Estimates, from a fitted model

# ML-estimated volume per atom [Å^3]
YbSn₂Ir (Immm): 22
Si2IO: 25
RbTaTiO₅: 14.6
Li2NbAg2: 16.6
HoCoP: 16.2
CsTa₄Br₁₁ (Pmma): 28
Mn₇Te₂H₈S₁₀N₇: 16.4
H₅WC₃Br₅N: 18.2
NiH₄CAsS₄ (P2₁/c): 15.7
Cs₁₀H₉N₃ (P1̄): 29
Ag3C3O4: 12.9
LiH₆C₄ClO₂: 10.1
Na3CrC6S12: 22
CrSeBr (chromium selenide bromide): 23
ErVH₅O₇C: 9.7
CsCuBi₂Se₄: 29
Ca4Sc3Bi3CO15: 13.6
F₂Ge₃O₂: 16.2
SmDyI₄: 37
Dy₃BiSe₆ (Pnnm): 26
RbK₃La₃YbO₈: 18.1
Ga₃H₁₀PBr: 14.1
AsC4S4N4I2F6: 19.6
W₄Co₃As₆O₂₄: 12.9